Neural-network predictions for materials that may not exist:

Calculations on a Zr3Ru electrode on a-Al2O3 with ML-r²SCAN (remark: a learned potential made the glass; this method failed a lab check) yield an effective work function of 3.7 eV. Calculations on the (1 3 1) face of BiCSbY4 (Cmcm) with ML-r²SCAN yield a work function of 3.0 eV. Calculations on Rh(111)/monolayer ZrS2 with ML-r2SCAN+rVV10 with HSE06 band edges (remark: this method failed a lab check) yield an electron barrier of 0.6 eV. Calculations on the GaSb/AlxGa1−xSb (x = 0.4375) heterojunction, pseudomorphic on InP(001) with ML-HSE06 + spin-orbit coupling (remark: this method failed a lab check) yield a hole barrier from the first layer into the second of 0.2 eV. Calculations on W3V on amorphous Al2O3 with ML-r²SCAN (remark: a learned potential made the glass; this method failed a lab check) yield an effective work function of 4.0 eV. Calculations on CuGa4Hg (C2/m) with ML-r²SCAN yield a plasma frequency of 7.0 eV. Calculations on the (10-10) face of Ni12Pr2Sb7 (P-6) with ML-RPBE yield an adsorption energy of H by RPBE of -0.5 eV. Calculations on Fr2Ge3In4Te12Tl3 (P-1) with ML-HSE06 with spin-orbit coupling where it matters, averaged at 300 K, over all directions yield a mean hole mass in HSE06 of 1.2 mₑ. With ML-r2SCAN+rVV10, we obtain for a-TiC (atomic ratio Ti:C = 62:38, 2.255 g/cc) (remark: a learned potential made the glass) a Young's modulus of 195 GPa. With ML-r2SCAN+rVV10, we obtain for AgBaPSe3 (P2_1/m) a formation energy of -0.9 eV/atom. With an ML model of a learned potential, we obtain for melt-quenched amorphous Ge29.3Y6.6Al2.7O39.3N22.1 a density of 4.2 g/cm³. With ML-HSE06, we obtain for B4O10Sc2Zn (P2_1/c) an electronic permittivity of 3.5. Calculations on the (0 0 1) face of Gd2Sb (I4/mmm) with ML-r2SCAN+rVV10 yield a work function of 2.7 eV. Calculations on melt-quenched amorphous Hf20.3Al6.9Zr3.8Si3.4O65.5 with ML-r²SCAN (remark: a learned potential made the glass) yield a static dielectric constant of 16. With ML-r2SCAN+rVV10, we obtain for melt-quenched amorphous GeAsSe (atomic ratio Ge:As:Se = 45:27:28) (remark: a learned potential made the glass) a density of 4.9 g/cm³. With ML-r2SCAN+rVV10 with HSE06 band edges, we obtain for tetragonal CdAs2(100) on cubic CdTe(111)B, coincidence cell 3 a valence offset (film less substrate) of 0.3 eV.